Estimates, from a fitted model

Table. ML-estimated band-gap energy [electron volts].
Mn0.94Co0.06Se 2.78
AgInSnS4 1.57
Sr2CaN2 1.82
Eu2C(NS)2 (No. 12) 2.11
KBaAs 1.03
NiClO 2.65
Ca4.99Mg0.01B3O9F 6.53
CuGa5S6 2.44
Ba3Mg1.2Zn0.8As4 0.73
Na3.2MnH0.8O3 2.56
BeSi0.4Ge0.6N2 5.35
InGeAsSe 0.81
Cu2PN3 2.61
Ba3Ti2MnO9 2.46
Rb3Cr2P3S12 1.55
In0.53Ga0.37Al0.08Ge0.02As 0.92